TiInGa11Pd2O23 (space group P3m1) was studied in ML-HSE06 hybrid DFT, where its estimated smallest direct gap equals 2.14 eV.
Fr3HBr2 (space group P-3m1) was studied in ML-r²SCAN+rVV10 shifted to the HSE06 gap, where its n(0) equals 1.69.